## ordered Hg0.5Zn0.5Te (space group #8), (010)-oriented surface, from the bulk band edges
ML-HSE results
ionization energy: 5.4 eV

## yttrium niobate (space group #15), Nb(i)
ML-r2SCAN with HSE06 band edges results
remark: further charges may be stable
trap level Et − Ev (0/−1): 4.3 eV